Formula & Symmetry & Functional & DOS at the Fermi level [per eV per atom] \\
\hline
LiVAl2 & Cmme & ML-r2SCAN meta-GGA & 0.293 \\
Sn6AgSe4 & Cmcm & ML-r²SCAN+rVV10 & 0.251 \\
Ca4AuZn3 & Pmm2 & ML-r2SCAN meta-GGA & 0.68 \\
PtAu2CrO6 & Cccm & ML-r²SCAN+U & 0.220 \\
CsBa7Ir12O38 & R3 & ML-r2SCAN meta-GGA & 0.274 \\
Hf6FeMo5 & Cmmm & ML-r2SCAN meta-GGA & 1.09 \\
Ce2CoSi3 & P6/mmm & ML-r2SCAN meta-GGA & 0.87 \\
ScZr3Si4 & P2/c & ML-r2SCAN meta-GGA & 0.353 \\